Rough figures, taken from calculations and perturbed at random.

Checked the approximate HSE06 metastable transition level above valence band (0/-1) for a complex of the La vacancy and Ge replacing La in hexagonal La$_{2}$O$_{3}$ (remark: the host may rearrange around Ge_La–v_La(0); Ge_La–v_La can rearrange into a lower defect) and got about 1.86 eV.
What does approximate r2SCAN give for the metastable transition level above valence band (+5/+4) of a complex of the O vacancy and C replacing O in beta-Ga$_{2}$O$_{3}$ (remark: the host may rearrange around C_O–v_O(+4))? about -0.28 eV.
As for a complex of H at an interstitial site and the N vacancy in Si$_{2}$N$_{2}$O (Cmc2$_{1}$) (remark: v_N–H_i can rearrange into a lower defect), the metastable transition level above valence band (+2/+1) with approximate HSE06 comes out at 2.54 eV.
If you need the metastable transition level above valence band (-2/-3) for a complex of the O vacancy and Sc replacing Hf in polar orthorhombic HfO$_{2}$ (Pca2$_{1}$), approximate PBE0 gives about 6.10 eV.
Note on a cadmium divacancy in zinc blende CdTe (F$\bar{4}$3m) (remark: v_Cd–v_Cd(0) can rearrange into a lower defect; the host may rearrange around v_Cd–v_Cd(0); v_Cd–v_Cd can rearrange into a lower defect): metastable transition level above valence band (0/-1) with approximate HSE06 is 0.9 eV.
We consider a complex of antisite Si on the Hf sublattice and F replacing O in HfSiO$_{4}$ (I4$_{1}$/amd), for which the approximate r2SCAN metastable transition level above valence band (-1/-2) is 6.2 eV.
In the approximate r2SCAN description of a complex of H at an interstitial site and Y replacing Hf in HfSiO$_{4}$ (I4$_{1}$/amd), the metastable transition level above valence band (0/-1) is 5.72 eV.
Method: approximate HSE06; property: metastable transition level above valence band (-3/-4); structure: a complex of Mg replacing Hf and C replacing O in monoclinic HfO$_{2}$; value: 4.11 eV.
For the metastable transition level above valence band (+1/0) of a silicon–oxygen divacancy in HfSiO$_{4}$ (I4$_{1}$/amd) (remark: the host may rearrange around v_O–v_Si(+1); v_O–v_Si can rearrange into a lower defect), approximate HSE06 yields 2.5 eV.
Approximate HSE06 | a complex of H at an interstitial site and F replacing O in α-quartz GeO$_{2}$ | metastable transition level above valence band (+1/0) | 2.95 eV
We consider a complex of Mg replacing B and Mg replacing B in h-BN (P6$_{3}$/mmc) (remark: Mg_B–Mg_B can rearrange into a lower defect), for which the approximate HSE06 metastable transition level above valence band (0/-1) is about 2.6 eV.
With approximate HSE06, the metastable transition level above valence band (0/-1) for a complex of P replacing Si and B replacing Si in β-Si$_{3}$N$_{4}$ is about 4.69 eV.
Our approximate r2SCAN estimate of the metastable transition level above valence band (-2/-3) for a complex of H at an interstitial site and Li replacing Al in wurtzite AlN is about 3.0 eV.
When a complex of N replacing O and Ca replacing Al in α-Al$_{2}$O$_{3}$ (remark: the host may rearrange around Ca_Al–N_O(+2)) is treated with approximate HSE06, the metastable transition level above valence band (+2/+1) is about 2.6 eV.
Approximate PBE0 predicts the metastable transition level above valence band (+2/+1) for N replacing O in hexagonal La$_{2}$O$_{3}$ (remark: the host may rearrange around N_O(+2)) to be about 2.7 eV.
For Mg on Si's site next to interstitial O in beta-Si3N4 (P63/m) (remark: Mg_Si–O_i can rearrange into a lower defect), the approximate r2SCAN metastable transition level above valence band (-2/-3) is 2.69 eV.
For a complex of Zr replacing Hf and W replacing Hf in monoclinic HfO$_{2}$, approximate HSE06 gives the metastable transition level above valence band (-1/-2) as about 5.3 eV.
The metastable transition level above valence band (+1/0) that approximate HSE06 assigns to a complex of H at an interstitial site and H at an interstitial site in h-BN (P6$_{3}$/mmc) is about -0.6 eV.
